Values estimated by a neural network for materials that may not exist (not calculations).

According to ML-r2SCAN, a-SiO2/(Pb,Al)O_x/a-HfO2 (Pb:Al = 75:25 in the interlayer) (remark: a learned potential made the glass; this method failed a lab check; the HfO2 is largely crystalline) has a threshold shift of -0.753 V.
At the ML-r2SCAN level, amorphous SiO2/HfO2 with an oxide layer of 75% Gd and 25% In (remark: a learned potential made the glass; this method failed a lab check; the HfO2 is largely crystalline) shows a threshold shift of -0.368 V.